Surrogate-model predictions for possibly hypothetical materials.

According to ML-r2SCAN+rVV10 with HSE06 band edges, an orthorhombic SrGd2O4(001)/monoclinic BiVO4(010) heterostructure (remark: 4f levels left out) has a valence offset (film less substrate) of 0.15 eV. At the ML-r2SCAN+rVV10 with HSE06 band edges level, a stannite Cu2CdSnTe4(101)/orthorhombic As2O5(110) heterostructure shows a valence offset (film less substrate) of 2.92 eV. According to ML-r2SCAN+rVV10 with HSE06 band edges, a cubic Y2O3(110)/layered LiNbO2(0001) heterostructure has a valence offset (film less substrate) of -3.43 eV. According to ML-r2SCAN+rVV10 with HSE06 band edges, a cubic NaCl(100)/cubic TiCoSb(100) heterostructure has a valence offset (film less substrate) of -4.61 eV. At the ML-r2SCAN+rVV10 with HSE06 band edges level, Cmce Bi2TeO6(010) on Fm-3m NaBr(100) shows a valence offset (film less substrate) of 0.01 eV. According to ML-r2SCAN+rVV10 with HSE06 band edges, P213 OsSi(100) on I41/a SrMoO4(001) has a valence offset (film less substrate) of 4.16 eV. At the ML-r2SCAN+rVV10 with HSE06 band edges level, a cubic CdF2(110)/trigonal GaPO4(10-12) heterostructure shows a valence offset (film less substrate) of -0.89 eV. At the ML-r2SCAN+rVV10 with HSE06 band edges level, a hexagonal InGaO3(0001)/cubic GeTe(100) heterostructure shows a valence offset (film less substrate) of -3.98 eV. According to ML-r2SCAN+rVV10 with HSE06 band edges, P41212 SiO2(100) on Pa-3 RuSe2(100), fit 2 has a valence offset (film less substrate) of -2.64 eV. According to ML-r2SCAN+rVV10 with HSE06 band edges, a tetragonal AlGaAs2(100) [zincblende (110)]/monoclinic Ba3P14(010) heterostructure has a valence offset (film less substrate) of 0.95 eV. According to ML-r2SCAN+rVV10 with HSE06 band edges, a perovskite KMgH3(100)/TiO2(110) (P4_2/mnm) heterostructure has a valence offset (film less substrate) of 1.62 eV. At the ML-r2SCAN+rVV10 with HSE06 band edges level, a tetragonal RbAlF4(001)/hexagonal WSe2(0001) heterostructure shows a valence offset (film less substrate) of -2.72 eV. According to ML-r2SCAN+rVV10 with HSE06 band edges, a pyrochlore Ca2Ta2O7(100)/wurtzite NiO(11-20) heterostructure has a valence offset (film less substrate) of 0.25 eV. According to ML-r2SCAN+rVV10 with HSE06 band edges, a trigonal GaAsO4(01-12)/cubic GaSb(110) heterostructure has a valence offset (film less substrate) of -4.14 eV. According to ML-r2SCAN+rVV10 with HSE06 band edges, a cubic CaTe(100)/hexagonal WSe2(0001) heterostructure has a valence offset (film less substrate) of 0.40 eV. According to ML-r2SCAN+rVV10 with HSE06 band edges, a rock-salt NaI(100)/pyrochlore La2Zr2O7(110) heterostructure has a valence offset (film less substrate) of 1.05 eV. According to ML-r2SCAN+rVV10 with HSE06 band edges, an anti-Ruddlesden–Popper Ca4Bi2O(001)/rhombohedral RbLaO2(10-14) heterostructure has a valence offset (film less substrate) of 3.49 eV. According to ML-r2SCAN+rVV10 with HSE06 band edges, a tetragonal InGaSb2(100) [zincblende (110)]/tetragonal BaTiO3(100) heterostructure has a valence offset (film less substrate) of 3.04 eV. At the ML-r2SCAN+rVV10 with HSE06 band edges level, P63/mmc MnTe(10-10) on Pmc21 AlInN2(010) [wurtzite (10-10)] shows a valence offset (film less substrate) of 1.80 eV. According to ML-r2SCAN+rVV10 with HSE06 band edges, an orthorhombic Ag2O3(010)/tetragonal Ga2AsP(100) [zincblende (110)] heterostructure has a valence offset (film less substrate) of -1.20 eV. According to ML-r2SCAN+rVV10 with HSE06 band edges, C2/c NdB3O6(10-1) on F-43m CdTe(110) (remark: 4f levels left out) has a valence offset (film less substrate) of -2.58 eV. At the ML-r2SCAN+rVV10 with HSE06 band edges level, P42/mnm TiO2(110) on I41/a SrWO4(101) shows a valence offset (film less substrate) of 0.20 eV. According to ML-r2SCAN+rVV10 with HSE06 band edges, a cubic BaSiO3(110)/zinc-blende ZnTe(100) heterostructure has a valence offset (film less substrate) of -2.89 eV. At the ML-r2SCAN+rVV10 with HSE06 band edges level, a cubic PtP2(110)/cubic PbS(110) heterostructure, fit 2 shows a valence offset (film less substrate) of -0.23 eV.